Compound	Space group	System	Method	Remark	Transition level above valence band (+1/0) [eV]
Cd₃S₂Se	Fdd2	F atom occupying a S lattice site	ML-hybrid DFT (HSE06)	further charges may be stable	1.9
Cd₂HgSeTe₂	Cmc2₁	In atom occupying a Cd lattice site	ML-r2SCAN+rVV10 with HSE06 band edges	further charges may be stable	1.0
C₃H₆N₈	P-1	N-on-H antisite defect	ML-r2SCAN with HSE06 band edges	further charges may be stable	0.8
BaO₁₂RaSb₄	R-3m	N atom occupying an O lattice site	ML-r2SCAN with HSE06 band edges	further charges may be stable	0.8
Zn2GeSiAs4	I-4	Si on Zn's site	ML-hybrid DFT (HSE06)	further charges may be stable	1.2
Cu₂FeO₄Sc	P-3m1	interstitial H atom	ML-hybrid DFT (HSE06)	further charges may be stable	1.0
CaMoO₄	I4₁/a	interstitial H atom	ML-hybrid DFT (HSE06)	further charges may be stable	3.7
FeP₄	P2₁/c	C atom occupying a P lattice site	ML-hybrid DFT (HSE06)	further charges may be stable	0.4
Fe₂S₄Si	P-42m	Sn atom occupying a Fe lattice site	ML-r2SCAN+rVV10 with HSE06 band edges	further charges may be stable	1.4
Zn3O2S	P21	Zn vacancy	ML-hybrid DFT (HSE06)	further charges may be stable	0.5
AgInSeTe	Cc	Cd atom occupying an Ag lattice site	ML-hybrid DFT (HSE06)	further charges may be stable	0.9
B₂C₂Ca	I4/mcm	Ga atom occupying a B lattice site	ML-r2SCAN with HSE06 band edges	further charges may be stable	0.3
CaSe₃	P-42₁m	Sb atom occupying a Se lattice site	ML-r2SCAN+rVV10 with HSE06 band edges	further charges may be stable	0.6
Cd₃Te₄Zn	P-43m	Ce atom occupying a Cd lattice site	ML-r2SCAN+rVV10 with HSE06 band edges	further charges may be stable	1.7
O₂Sr	Pnma	interstitial Sr	ML-r2SCAN with HSE06 band edges	further charges may be stable	2.9
S₇SbY₃Zn	P6₃	Zr atom occupying an Y lattice site	ML-DD-RSH-CAM	further charges may be stable	1.8
CaCuO₁₆S₄Zn₂	P-1	O vacancy	ML-DD-RSH-CAM	further charges may be stable	3.1
hafnon (HfO₄Si)	-	P atom occupying a Si lattice site	ML-PBE0	further charges may be stable	6.7
Li2MgGeS4	Pc	Al on Mg's site	ML-hybrid DFT (HSE06)	further charges may be stable	3.2
LaBiCu2O2Se2	P4mm	Pd on Cu's site	ML-hybrid DFT (HSE06)	further charges may be stable	0.5
RuSbTa	F-43m	interstitial H atom	ML-DD-RSH-CAM	further charges may be stable	1.2
MgO₂Ra	Pnma	Mg-on-Ra antisite defect	ML-r2SCAN with HSE06 band edges	further charges may be stable	0.8
Ge₅Si₁₁	Cm	P atom occupying a Ge lattice site	ML-hybrid DFT (HSE06)	further charges may be stable	1.0
Rb₃Sb	P6₃/mmc	Sr atom occupying a Rb lattice site	ML-hybrid DFT (HSE06)	further charges may be stable	0.6
Mg₃Se₄Zn	P-43m	Al atom occupying a Mg lattice site	ML-r2SCAN+rVV10 with HSE06 band edges	further charges may be stable	3.2
CaCd₄S₅	I-4	interstitial S	ML-hybrid DFT (HSE06)	further charges may be stable	0.6
SZn	P3m1	Al atom occupying a Zn lattice site	ML-hybrid DFT (HSE06)	further charges may be stable	3.4
KS₂Y	R-3m	K vacancy	ML-r2SCAN+rVV10 with HSE06 band edges	further charges may be stable	0.3
GaMoO₆Sb	P4₂nm	Nb atom occupying a Mo lattice site	ML-hybrid DFT (HSE06)	further charges may be stable	1.1
HgBeTe2	I-42d	Al on Be's site	ML-r2SCAN+rVV10 with HSE06 band edges	further charges may be stable	1.9
MoO₄Sr	I4₁/a	interstitial Mo	ML-hybrid DFT (HSE06)	further charges may be stable	4.0
Si	Fd-3m	interstitial H atom	ML-DFT (r2SCAN)	further charges may be stable	0.7